## tetragonal Au8CaMn4 (No. 139)
ML-DFT (r2SCAN) results
states at Fermi level with spin-orbit coupling: 0.359 per eV per atom

## rhombohedral As2CaTe2 (No. 166)
ML-r²SCAN+rVV10 results
vibrational free energy (600 K): -207 meV/atom

## Zr2Ga2Si (P4/mbm)
ML-DFT (r2SCAN) results
mean interband ε2 from 800 to 2500 nm: 42.5

## orthorhombic CrSiV (No. 62)
ML-DFT (r2SCAN) results
highest plasma frequency: 2.00 eV

## tetragonal CaGaPdSn2 (No. 119)
ML-DFT (r2SCAN) results
resistivity times mean free path along worst axis: 30.5 ×10⁻¹⁶ Ω m²

## amorphous As4Ti80Se16
ML-r²SCAN+rVV10 results
remark: a learned potential made the glass
mean coordination: 11.1

## triclinic Mn2NbO6 (No. 1)
ML-r²SCAN+U results
Young's modulus: 184 GPa

## K2Ca9Hf6Ru18Al24 (C222)
ML-DFT (r2SCAN) results
size of the spin polarisation at Fermi level: 3.8 %